These calculated values have been blurred a little, so none is exact.

For reference, the approximate r²SCAN+rVV10 with HSE06 band edges valence band lineup (PbSe measured from Fe₂O₃) for Fm-3m PbSe(111) on R-3c Fe2O3(0001) is 2.24 eV.
When C2/c LiTa3O8(110) on F-43m InAs(110) is treated with approximate r²SCAN+rVV10 with HSE06 band edges, the valence band lineup (LiTa₃O₈ measured from InAs) is -3.4 eV.
Approximate r²SCAN+rVV10 with HSE06 band edges | the tetragonal ZnSnAs₂(100)/rhombohedral CuGaO₂(01-12) interface | valence band lineup (ZnSnAs₂ measured from CuGaO₂) | about 1.06 eV
For the valence band lineup (SnO measured from FeP₂) for the tetragonal SnO(001)/orthorhombic FeP₂(101) interface, the approximate r²SCAN+rVV10 with HSE06 band edges value is about 0.5 eV.
As for the orthorhombic SrY₂O₄(001)/tetragonal AlInAs₂(112) [zincblende (110)] interface, the valence band lineup (SrY₂O₄ measured from AlInAs₂) with approximate r²SCAN+rVV10 with HSE06 band edges comes out at -3.67 eV.
In the case of the orthorhombic YFeO₃(001)/rhombohedral BiFeO₃(11-20) interface, the valence band lineup (YFeO₃ measured from BiFeO₃) from approximate r²SCAN+rVV10 with HSE06 band edges is -0.34 eV.
Within the approximate r²SCAN+rVV10 with HSE06 band edges approximation, the valence band lineup (Ag₂GeS₃ measured from BaZrN₂) for the orthorhombic Ag₂GeS₃(110)/tetragonal BaZrN₂(001) interface takes the value about -1.1 eV.
We report the approximate r²SCAN+rVV10 with HSE06 band edges valence band lineup (SrIn₂O₄ measured from Cs₂HgO₂) for the orthorhombic SrIn₂O₄(001)/tetragonal Cs₂HgO₂(001) interface as about -1.2 eV.
For the valence band lineup (SrZn₂As₂ measured from GeSe) for the trigonal SrZn₂As₂(0001)/orthorhombic GeSe(001) interface, the approximate r²SCAN+rVV10 with HSE06 band edges value is about 0.42 eV.
Entry for the tetragonal CuInTe₂(110)/rhombohedral RbPrSe₂(10-14) interface (remark: 4f levels left out): approximate r²SCAN+rVV10 with HSE06 band edges valence band lineup (CuInTe₂ measured from RbPrSe₂) = 1.57 eV.
